# Neural-network predictions for possibly hypothetical materials (not first-principles results)

| compound | symmetry | case | method | remark | result |
|---|---|---|---|---|---|
| LiLa5 | Cm | - | ML-r2SCAN meta-GGA | - | compression modulus 21.7 GPa |
| Cu2LaSbO6 | R3, no. 146 | - | ML-r2SCAN meta-GGA | - | hole effective mass mh* 5.6 m_0 |
| W | Im-3m | dilute Bi solute | ML-r2SCAN meta-GGA | - | enthalpy of solution from the pure element 3.99 eV |
| GaP1−xSbx (x = 0.625)/Al0.8125Ga0.1875As0.125P0.875 heterostructure, strained to GaP (001) | - | - | ML-HSE06 with spin–orbit coupling | this method failed a lab check | valence band offset ΔEv (positive if lower in Al0.8125Ga0.1875As0.125P0.875) 1.76 eV |
| In0.25Al0.75As/AlAs0.5P0.5 on Ge(110) | - | - | ML-HSE06 with spin–orbit coupling | this method failed a lab check | conduction band offset ΔEc (positive if lower in In0.25Al0.75As) -0.13 eV |
| Fdd2 Au2O3(010) on Fm-3m CaF2(110) | - | - | ML-r²SCAN+rVV10 | this method failed a lab check | work of separation 0.95 J/m² |
| interface between crystalline Nb3Ru and HfO2, with 7 interfacial O atoms per nm² | - | - | ML-r2SCAN meta-GGA | a learned potential made the glass | unrelaxed work of separation 3.02 J/m² |
| C20H18F8I2P4O2 | P-1, no. 2 | - | ML-r²SCAN+rVV10 | - | estimated band gap 3.85 eV |
| MgZrAgIn | Pmmm | - | ML-r2SCAN meta-GGA | - | intraband plasma frequency 4.28 eV |
| PtPbSe | P2_13, no. 198 | - | ML-HSE06 with spin-orbit coupling | - | estimated band gap 0.17 eV |
| Ni3Ga on H-terminated diamond(001) | - | - | ML-r²SCAN with HSE06 band edges | this method failed a lab check | Ec − EF at the interface 4.91 eV |
| Ni2BeSi2 | P3m1, no. 156 | - | ML-r2SCAN meta-GGA | - | intraband plasma frequency 5.19 eV |
| Sn4GeSi7 | I2_12_12_1, no. 24 | Si_i migration, path: the easiest | ML-r²SCAN on a learned potential's paths | - | activation energy for migration 0.50 eV |
| Ti2Sb | I4/mcm | - | ML-r2SCAN meta-GGA | - | αV/3 at 300 K 10.3 ppm/K |
| Sr3BiN(110) on top of Si2CN4(100) | - | - | ML-r²SCAN+rVV10 with HSE06 band edges | - | valence band offset ΔEv (positive if lower in Si2CN4) 3.13 eV |
| Li29MgZnS(CN2)15(NH2) | P1 | - | ML-r²SCAN+rVV10 | - | G 14.0 GPa |
| GaS(0001) deposited on Ga2AsP(100) [zincblende (110)] | - | - | ML-r²SCAN+rVV10 | this method failed a lab check | work of separation 0.22 J/m² |
| Cr2In2GaMo4C3 | P6_3/mmc, no. 194 | - | ML-r2SCAN meta-GGA | - | electron-phonon resistivity at 300 K 71 uOhm cm |
| Zr3Al2SiC5 | P6_3mc, no. 186 | - | ML-r²SCAN+rVV10 | - | compression modulus 207 GPa |
| Mg3CdS4 | P-43m, no. 215 | - | ML-r²SCAN+rVV10 | - | hole effective mass mh* 1.50 m_0 |
| Ag3Au4Ga | I4/mmm | - | ML-r2SCAN meta-GGA | - | formation enthalpy -0.06 eV/atom |
| Pr2Be3Cu9P7 | P-6 | - | ML-r2SCAN meta-GGA | - | formation enthalpy -0.49 eV/atom |
| Dy5CuAgMo2O14 | C2, no. 5 | - | ML-r²SCAN+U | - | G 57 GPa |
| Na2LaYO4 | P2/m, no. 10 | (001) surface | ML-r2SCAN meta-GGA | - | specific surface energy 0.68 J/m² |
| glassy zirconium bismuth titanium hafnium oxide (Bi/(Zr+Bi+Ti+Hf) = 0.18, Ti/(Zr+Bi+Ti+Hf) = 0.17, Hf/(Zr+Bi+Ti+Hf) = 0.1) | - | - | ML-r2SCAN meta-GGA | a learned potential made the glass | static relative permittivity 24.8 |
| LiAl7O2N6 | Pmc21 | - | ML-HSE06 hybrid DFT | - | estimated band gap 5.46 eV |
| La8Ta6WSiO32 | P1, no. 1 | (11-1) surface | ML-r2SCAN meta-GGA | - | specific surface energy 1.00 J/m² |
| CuGa3Te5 | P2_13, no. 198 | - | ML-r²SCAN+rVV10 | - | G 22.2 GPa |
| BaThP2 | R-3m | - | ML-r2SCAN meta-GGA | - | clamped-ion permittivity ε∞ computed with the r2SCAN functional 11.8 |
| TlCdIn19AgSe21 | I4/mmm, no. 139 | - | ML-r²SCAN+rVV10 | - | estimated band gap 0.00 eV |
| Al(111) deposited on C(0001) (graphite structure) | - | - | ML-r²SCAN+rVV10 | this method failed a lab check | work of separation 0.35 J/m² |
| Rb2CsGdCl6 | R-3 | (10-11) surface | ML-r2SCAN meta-GGA | - | E_vac − E_VBM 6.42 eV |